These calculated values have been blurred a little, so none is exact

* HfZrO4 (hafnium zirconate) (Pc, monoclinic), Si_{Hf}–Si_{Hf} pair, ordered alloy: approximate DFT-HSE06 (remark: some electrons of Si_Hf–Si_Hf(-2) may be the host's own) (0/-2) CTL above the VBM 4.21 eV
* monoclinic hafnium(IV) oxide (P21/c, monoclinic), Ti_{Hf}: approximate DFT-HSE06 acceptor ionization energy (0/-1) 4.46 eV